Estimated by a model fitted to DFT

TiN in Fm-3m, hafnium migration by the vacancy mechanism, rock-salt, on Ti's site, paired with a vacancy of Ti; ML-estimated r2SCAN; rate-limiting migration barrier: 4.52 eV
silicon, complex of a single Ge atom replacing Si and one As atom in place of a host Si atom at nearest-neighbour separation; estimated HSE06; binding energy at E_F = the conduction band's bottom: -0.01 eV
4H-SiC, single C interstitial in the first coordination shell of Pd at a site normally held by C; surrogate HSE06 (remark: shallow levels aren't counted); (-1/-2) level measured from the valence band maximum: 2.85 eV
alpha-quartz GeO2, complex of a vacancy left by a missing Ge atom and the Cl interstitial at nearest-neighbour separation; estimated HSE06 (remark: shallow levels aren't counted); transition level above valence band (0/-1): 3.29 eV